Estimates, from a fitted model

For each compound: ML-estimated maximum zone-centre phonon frequency [wavenumbers]; ML-estimated volume per atom [Å³]
Co3F12KTa: 660 13.52
VTlZrO5: 950 15.62
MnH6Se4: 2400 17.32
PtInIr: 210 16.36
Na2Sm2Si3O10: 1000 13.01
SrSiAs2: 430 25.1
potassium tetratitanate (K2Ti4O9): 900 13.17
CsKWO4: 930 20.9
TbBr2F (C2/c): 360 24.2
potassium europium double molybdate (KEuMo2O8): 940 15.12
V2GeO7: 1000 13.29
Mn2La2GeO7: 740 13.41
Mg0.8Ba0.2F2: 570 12.31
CaCe0.97Y0.03O2.975: 610 14.58
PAu3: 300 17.81
PtS2Cl: 430 21.4
PbCu(PtO4)F: 700 12.82
ZnH4Ca2Cl2O4: 2900 12.74
europium tribromide (EuBr3): 180 30.1
Sr3AsPBr2N2: 920 24.0
LuPd2: 230 17.68
GaSb0.4P0.6: 360 23.3
Mg2Er11Si10: 350 21.3
CrSn0.4Si1.6: 430 13.36
SrNdHBr4: 550 27.1
CeAs5S14: 480 25.2
SnSrLa2O6: 650 15.03
EuCsH3: 920 21.6
Mn0.2Fe2Co0.8O4: 660 10.54
Ru2ReO6: 750 10.62
Fe2CdTe3: 230 27.0
Ca1.8Ba0.2TeO5: 780 13.19